Surrogate-model predictions

At the estimated HSE06 level, a Be atom at an interstitial site beside N substituting for Si in 4H-SiC shows a binding energy of the complex formed via N_Si(+1) + Be_i(0) → N_Si–Be_i(+1) of 2.87 eV.
According to ML-estimated HSE06, the O-on-As substitution and the O_As substitutional defect side by side in zinc-blende GaAs has a binding energy (positive if they attract) (O_As(-1) + O_As(+1) → O_As–O_As(0)) of 1.15 eV.
At the estimated HSE06 level, the first-neighbour pair formed by La substituting for In and Zn at a site normally held by In in bixbyite In2O3 shows a binding energy when E_F lies at the conduction band's bottom of 0.19 eV.
At the surrogate HSE06 level, a complex of substitutional N on the O sublattice and substitutional W on the Al sublattice in rhombohedral LaAlO3 [R-3c] shows a binding energy (positive if they attract) (between neutral defects) of 3.16 eV.
According to surrogate HSE06, a nearest-neighbor pair of sulfur at an oxygen site and iron replacing an aluminum atom in θ-Al2O3 has a binding energy in the neutral charge state of 0.45 eV.
At the ML-HSE06 level, N substituting for O paired with Sc on the Hf site in HfO2 [Pca21] shows a defect-pair binding energy for N_O(+5) + Sc_Hf(-1) → N_O–Sc_Hf(+4) of 1.57 eV.
At the ML-estimated HSE06 level, a V_Zr vacancy beside a Sb_Zr substitution in monoclinic ZrO2 shows a binding energy (positive if they attract) (between neutral defects) of 2.4 eV.
According to surrogate HSE06, a F atom occupying an As site next to an extra, interstitial Mn atom in zinc-blende AlAs [F-43m] has a binding energy with the Fermi level at the conduction band's bottom of 1.47 eV.
At the ML-estimated HSE06 level, Ti replacing a Sn atom beside Mg substituting for Sn in rutile SnO2 shows a binding energy (positive if they attract) (Mg_Sn(0) + Ti_Sn(0) → Mg_Sn–Ti_Sn(0)) of 0.7 eV.
At the ML-estimated HSE06 level, an extra Co atom between lattice sites in the first coordination shell of F substituting for Si in diamond cubic Si [Fd-3m] shows an association energy for F_Si(+1) + Co_i(+1) → F_Si–Co_i(+2) of 0.6 eV.
According to ML-estimated HSE06, a nearest-neighbor pair of a Zn atom occupying a W site and Al replacing a W atom in bulk 2H-WSe2 has a binding energy (positive if they attract) (Fermi level at mid-gap) of 0.06 eV.
At the ML-estimated HSE06 level, Ba on Mo's site next to Mg on Mo's site in bulk 2H-MoS2 shows a pair binding energy at total charge 0 of 2.09 eV.
At the ML-HSE06 level, interstitial potassium beside molybdenum on the titanium site in tetragonal SrTiO3 shows a fixed-charge binding energy (q = +1) of -0.03 eV.
At the ML-estimated HSE06 level, the Ge_Y-Ni_i complex in cubic Y2O3 [Ia-3] shows a charge-neutral pair binding energy of 1.44 eV.
According to ML-HSE06, a single Se atom replacing P immediately neighbouring a single C interstitial in zinc-blende InP has an association energy for Se_P(+1) + C_i(0) → Se_P–C_i(+1) of 0.2 eV.
At the surrogate HSE06 level, Sr substituting for Ga paired with substitutional W on the In sublattice in InGaZnO4 [P2/m] (an ordered alloy) shows a binding energy (positive if they attract) (Sr_Ga(-1) + W_In(+2) → Sr_Ga–W_In(+1)) of 0.71 eV.